Estimated by a model fitted to DFT

ML-predicted r2SCAN+rVV10 predicts that I4/mmm TaNi2(110) on Pm-3m NbRh3(110) has a work of separation of 5 J/m^2.
ML-predicted r2SCAN+rVV10 gives the Ni(100) [Fm-3m]/RuSi(100) [P2₁3] interface (remark: this method failed a lab check: work of separation) a work of separation of 4.3 J/m^2.